Machine-learning estimates, not calculations

At the surrogate hybrid DFT (HSE06) level, Fe_i–Al_C in C [Fd-3m] shows a binding energy of the complex for Al_C (q = -1) + Fe_i (q = +1) -> (Al_C–Fe_i) (q = 0) (energy cost of separating the pair) of 1.72 eV. According to surrogate hybrid DFT (HSE06), Be on Al's site next to interstitial H in rhombohedral LaAlO3 [R-3c] has a binding energy of the complex for neutral defects (energy cost of separating the pair) of 5.45 eV. According to ML-estimated hybrid DFT (HSE06), Fe_Al–Ca_Al in wurtzite AlN has a binding energy of the complex for Ca_Al (q = -1) + Fe_Al (q = -1) -> (Ca_Al–Fe_Al) (q = -2) (energy cost of separating the pair) of -0.43 eV. At the ML-hybrid DFT (HSE06) level, In_Hf–C_Hf in monoclinic HfO2 [P21/c] shows a binding energy of the complex for C_Hf (q = +1) + In_Hf (q = 0) -> (C_Hf–In_Hf) (q = +1) (energy cost of separating the pair) of 0.96 eV. According to surrogate hybrid DFT (HSE06), C_Si–C_Si in beta-Si3N4 has a binding energy of the complex for neutral defects (energy cost of separating the pair) of 0.48 eV. According to ML-hybrid DFT (HSE06), S_O–P_Ge in α-quartz GeO2 [P3121] has a binding energy of the complex for Fermi energy at the conduction band edge (energy cost of separating the pair) of 1.05 eV. At the estimated hybrid DFT (HSE06) level, Sc_Sn–Fe_Sn in cassiterite (SnO2) shows a binding energy of the complex for Fermi energy at mid-gap (energy cost of separating the pair) of 0.25 eV. At the estimated hybrid DFT (HSE06) level, Cu_i–Sb_Ga in 3C-GaP shows a binding energy of the complex for Fermi energy at mid-gap (energy cost of separating the pair) of 0.03 eV. At the surrogate hybrid DFT (HSE06) level, H_i–As_In in zinc-blende InP [F-43m] shows a binding energy of the complex for Fermi energy at the valence band edge (energy cost of separating the pair) of -0.29 eV. At the surrogate hybrid DFT (HSE06) level, Li_i–v_Ga in α-GaN shows a binding energy of the complex for v_Ga (q = -2) + Li_i (q = +1) -> (v_Ga–Li_i) (q = -1) (energy cost of separating the pair) of 2.62 eV. At the ML-hybrid DFT (HSE06) level, Fe_i–W_Zr in monoclinic ZrO2 [P21/c] shows a binding energy of the complex for W_Zr (q = +2) + Fe_i (q = +3) -> (W_Zr–Fe_i) (q = +5) (energy cost of separating the pair) of -0.98 eV. At the surrogate hybrid DFT (HSE06) level, interstitial Cu next to interstitial H in wurtzite BeO [P63mc] shows a binding energy of the complex for Cu_i (q = +2) + H_i (q = +1) -> (Cu_i–H_i) (q = +3) (energy cost of separating the pair) of -1.36 eV. At the ML-hybrid DFT (HSE06) level, La_Al–As_Al in sapphire (Al2O3) shows a binding energy of the complex for As_Al (q = 0) + La_Al (q = 0) -> (As_Al–La_Al) (q = 0) (energy cost of separating the pair) of 0.32 eV. At the surrogate hybrid DFT (HSE06) level, N_O–C_O in tetragonal SrTiO3 [I4/mcm] shows a binding energy of the complex for C_O (q = +6) + N_O (q = +2) -> (C_O–N_O) (q = +8) (energy cost of separating the pair) of 0.2 eV. At the ML-estimated hybrid DFT (HSE06) level, Si_La–C_La in hexagonal La2O3 [P-3m1] shows a binding energy of the complex for C_La (q = +4) + Si_La (q = +1) -> (C_La–Si_La) (q = +5) (energy cost of separating the pair) of 0.71 eV. At the ML-predicted hybrid DFT (HSE06) level, O_i–Zn_Ga in monoclinic Ga2O3 shows a binding energy of the complex for Zn_Ga (q = -1) + O_i (q = +1) -> (Zn_Ga–O_i) (q = 0) (energy cost of separating the pair) of 0.82 eV.